* La8Ga2Pd3Pt7 (Pmm2, no. 25): ML-DFT-r2SCAN C11 123 GPa
* Sc3CrS5 (P63/mcm, no. 193): ML-r2SCAN+rVV10 C11 145 GPa